Estimates for ideal, clean interfaces

Calculations on Pm-3m TmAu(100) on P-1 HfZrO4(101) [baddeleyite (-101)] with surrogate r2SCAN+rVV10 (remark: this method failed a lab check: work of separation) yield a work per unit area to separate the interface into two free surfaces of 2.25 J/m2.

With surrogate r2SCAN+rVV10, we obtain for P4/mbm V3B2(110) on P6/mmm TiB2(10-11) a work per unit area to separate the interface into two free surfaces of 5.43 J/m2.

With surrogate r2SCAN+rVV10, we obtain for Cu₂SnTe₃(121) (Imm2) on Hf₃Al₃C₅(0001) (P6₃/mmc) a work per unit area to separate the interface into two free surfaces of 1.8 J/m2.

With surrogate r2SCAN+rVV10, we obtain for Na₃As(101̄0) (P6₃/mmc) on CaCO₃(0001) (R3̄c) a work per unit area to separate the interface into two free surfaces of 0.77 J/m2.

Calculations on HoRh(110) (Pm3̄m) on Zr₂Si(001) (I4/mcm) with surrogate r2SCAN+rVV10 yield a work per unit area to separate the interface into two free surfaces of 3.24 J/m2.

With surrogate r2SCAN+rVV10, we obtain for Mo₃Ga(111) (Pm3̄n) on Ti₂N(110) (P4₂/mnm) a work per unit area to separate the interface into two free surfaces of 4.78 J/m2.

Calculations on Fddd TiSi2(001) on P42/mnm TaO2(100) with surrogate r2SCAN+rVV10 yield a work per unit area to separate the interface into two free surfaces of 1.93 J/m2.

With surrogate r2SCAN+rVV10, we obtain for I4/mmm NbGa3(001) on Pm-3m PbTiO3(100) (remark: this method failed a lab check: work of separation) a work per unit area to separate the interface into two free surfaces of 2.3 J/m2.

With surrogate r2SCAN+rVV10, we obtain for SiS₂(110) (Ibam) on Ba₃P₄(010) (Fdd2) a work per unit area to separate the interface into two free surfaces of 0.34 J/m2.

With surrogate r2SCAN+rVV10, we obtain for YMg(111) (Pm3̄m) on V₃Si(110) (Pm3̄n) a work per unit area to separate the interface into two free surfaces of 2.98 J/m2.

Calculations on Rh(111) bonded to TaSi₂(0001) (C40 structure) with surrogate r2SCAN+rVV10 (remark: this method has passed no lab check, and failed one on pairs that react) yield a reversible work per unit area to separate the interface into two free surfaces of 5.2 J/m2.

With surrogate r2SCAN+rVV10, we obtain for SiC(100) (F4̄3m) on ScNiBi(100) (F4̄3m) a work per unit area to separate the interface into two free surfaces of 3.64 J/m2.

With surrogate r2SCAN+rVV10, we obtain for Ti(101̄1) (P6₃/mmc) on La₂O₂Te(101) (I4/mmm) (remark: this method failed a lab check: work of separation) a work per unit area to separate the interface into two free surfaces of 1.42 J/m2.

Calculations on LaSF(001) (P4/nmm) on KLaTe₂(112̄0) (R3̄m) with surrogate r2SCAN+rVV10 yield a work per unit area to separate the interface into two free surfaces of 0.51 J/m2.

With surrogate r2SCAN+rVV10, we obtain for Co₂FeAl(100) (Fm3̄m) on Y₃Ge₅(011) (Fdd2) a work per unit area to separate the interface into two free surfaces of 3.79 J/m2.

With surrogate r2SCAN+rVV10, we obtain for RhSi(111) (P2₁3) on Tm₂O₂S(0001) (P3̄m1) (remark: this method failed a lab check: work of separation) a work per unit area to separate the interface into two free surfaces of 1.79 J/m2.